# Properties predicted by machine learning for real and hypothetical materials (not calculations)

ML-r²SCAN+rVV10 gives InLaSb$_{2}$S$_{6}$ in P2$_{1}$/c an estimated electronic band gap of 1.53 eV.

ML-r²SCAN+U predicts that Sr$_{3}$Mn$_{3}$OsO$_{12}$ in Fm-3m has an estimated electronic band gap of 0.00 eV.

ML-r²SCAN predicts that FeZrN$_{2}$ in I4$_{1}$/amd has an estimated electronic band gap of 0.00 eV.

ML-r²SCAN+rVV10 predicts that Ag$_{2}$Be$_{2}$SnSe$_{5}$ in P2/m has an estimated electronic band gap of 0.00 eV.